ML estimates for materials that may not exist:

[ML-r2SCAN+U+rVV10] V4CdSn3F8 [Cm]: formation energy from the elements = -2.02 eV atom⁻¹
[an ML model of the study of adsorption in HSE06 (starting from r2SCAN's structures)] Y3Rh12Ge(201) slab [P4/mmm]: HSE06 adsorption energy of H = -1.02 eV
[ML-r²SCAN] MnNi6Ga [P4/mmm]: G = 94 GPa
[ML-HSE06 + SOC] AlSb/In0.125Al0.875As0.1875Sb0.8125 on a (110) GaSb substrate (remark: this method failed a lab check): band offset VBM(AlSb) − VBM(In0.125Al0.875As0.1875Sb0.8125) = 0.06 eV
[ML-r2SCAN+rVV10] Zr2O(0001) slab [P-31m]: work function Φ = 4.05 eV
[ML-r²SCAN] Ho4RhSeS2 [P2/m]: formation energy from the elements = -1.84 eV atom⁻¹
[ML-r2SCAN+rVV10 with HSE06 band edges] Os(0001) on Li2CO3(001) (zabuyelite structure): barrier height ΦBn = 4.59 eV
[an ML model of a dielectric-dependent hybrid + SOC] LaAl0.5Y0.5O3/CaSnO3 on NdGaO3(001) (remark: this method failed a lab check): band offset VBM(LaAl0.5Y0.5O3) − VBM(CaSnO3) = 0.80 eV
[ML-r²SCAN] Mo81Si13B6 metallic glass (remark: a learned potential made the glass): per-atom formation energy = 0.10 eV atom⁻¹
[ML-r2SCAN+rVV10 with HSE06 band edges] ordered GaSb0.75P0.25 [I-42m], Mn-for-Ga substitution, growth conditions most conducive to defect formation (remark: further charges may be stable): defect formation energy E^f for a mid-gap Fermi level = 0.46 eV
[ML-r2SCAN+rVV10] 1L PtS2 in contact with V(110): ideal work of separation (unrelaxed) = 5.02 J/m2
[ML-r2SCAN+U] Sr6Ti7V2O20 [P1]: me* = 1.59 m_e
[ML-r²SCAN] NaCo2O4(0001) slab [R-3m]: specific surface energy = 0.60 J/m2
[an ML model of a dielectric-dependent hybrid + SOC] KTaO3/SrSnO3 on a (001) KTa0.75Nb0.25O3 substrate (remark: this method failed a lab check): band offset CBM(SrSnO3) − CBM(KTaO3) = 0.29 eV
[ML-r2SCAN+rVV10] cubic Li2Se(111) with an orthorhombic CaTiO3(010) overlayer, lattice match 4 (remark: this method failed a lab check): work of separation = 1.01 J/m2
[ML-r²SCAN] Mg3Ni6Sb2P4 [I-42m] (remark: without LO-TO splitting): highest Γ-point phonon frequency = 404 cm^-1